# Approximate values from a learned model for known or invented materials

ML-r2SCAN meta-GGA run on SrTh3N4 [R-3m] finished: formation energy = -1.64 eV per atom
ML-r2SCAN meta-GGA run on LaRhPdSb2 [P4/nmm] finished: plasma frequency = 3.85 eV
ML-r2SCAN meta-GGA run on amorphous 61.5Ta2O5-22Bi2O3-16.5TiO2 (mol%) (remark: a learned potential made the glass) finished: static dielectric constant = 22.6
ML-r2SCAN+rVV10 run on C14H14O6 [P-1] finished: electron effective mass = 4.6 electron masses
an ML model of a learned potential run on amorphous Al0.9Ti0.1O1.07N0.32 finished: density = 3.08 g/cm³
ML-r2SCAN with HSE06 band edges run on GaP (100) contacted by CuZn (remark: this method failed a lab check) finished: electron barrier = 1.27 eV
an ML model of a dielectric-dependent hybrid + SOC run on LaGa0.5Lu0.5O3/SrHfO3 heterostructure on PbSnO3(001) (remark: this method failed a lab check) finished: hole barrier from the first layer into the second = 0.71 eV
ML-r2SCAN meta-GGA run on TiGe3 [Imma] finished: estimated band gap = 0.00 eV